Estimates for ideal, clean interfaces

[surrogate r2SCAN+rVV10] film of orthorhombic Ir2Si(001) on rock-salt indium monotelluride (111): W_sep = 2.19 J/m2
[surrogate r2SCAN+rVV10] film of ZrSi2-type hafnium digermanide (010) on trigonal silicon ditelluride (0001): W_sep = 1.76 J/m2
[surrogate r2SCAN+rVV10] film of hexagonal InGaO3(10-12) on tetragonal Sr4As2O(001): W_sep = 1.11 J/m2
[surrogate r2SCAN+rVV10] film of C15 ZrW2(111) on cubic ScPt3(100): W_sep = 5.51 J/m2
[surrogate r2SCAN+rVV10] film of tetragonal Zr2Ni(101) on hexagonal niobium diboride (10-11): W_sep = 3.95 J/m2
[surrogate r2SCAN+rVV10] thallium(0001) bonded to ruthenium monosilicide (110) (remark: this method has passed no lab check, and failed one on pairs that react): W_sep = 1.44 J/m2
[surrogate r2SCAN+rVV10] film of hexagonal LaZn5(11-21) on monoclinic magnesium metavanadate (001) (remark: this method failed a lab check: work of separation): W_sep = 1.31 J/m2
[surrogate r2SCAN+rVV10] Fm-3m LiF(100) on Pca21 PtGeSe(100): W_sep = 0.38 J/m2
[surrogate r2SCAN+rVV10] film of paraelectric barium aluminate (0001) on rhombohedral gallium oxide (10-11): W_sep = 2.41 J/m2
[surrogate r2SCAN+rVV10] P63/mmc Na3Sb(0001) on P63mc GaN(0001)A: W_sep = 1.27 J/m2
[surrogate r2SCAN+rVV10] film of hexagonal tungsten carbide (11-20) on tetragonal molybdenum dioxide (100): W_sep = 3.93 J/m2
[surrogate r2SCAN+rVV10] film of tetragonal pentamolybdenum trisilicide (101) on hexagonal tungsten disulfide (0001) (remark: this method failed a lab check: work of separation): W_sep = 0.99 J/m2